NiBe2Si in F-43m, (331) surface plane by ML-r2SCAN meta-GGA -> surface energy per unit area 1.35 J/m^2
MnCu2O5 in Cmcm, (130) surface plane by ML-r2SCAN meta-GGA -> surface energy per unit area 0.55 J/m^2
LiTlInPbI7 in Cmc2_1, (310) surface plane by ML-r²SCAN+rVV10 -> surface energy per unit area 0.19 J/m^2
Ca2Ni3PdGe4 in P1, (1-10) surface plane by ML-r2SCAN meta-GGA -> surface energy per unit area 1.10 J/m^2
Al3Ge10P3 in Pmm2, (021) surface by ML-r²SCAN+rVV10 -> surface energy per unit area 1.29 J/m^2
Ag2PbCdO4 in C2/m, (001) surface plane by ML-r2SCAN meta-GGA -> surface energy per unit area 0.75 J/m^2
Al3Si10P3 in Pmm2, (110) surface plane by ML-r²SCAN+rVV10 -> surface energy per unit area 1.47 J/m^2
strontium aluminate in P2_1/c, (10-1) surface plane by ML-r2SCAN meta-GGA -> surface energy per unit area 1.39 J/m^2